Q: What does ML-r2SCAN+rVV10 give for Tl2SnS3 (Pnma)?
A: The CBM effective mass is 0.48 m_0.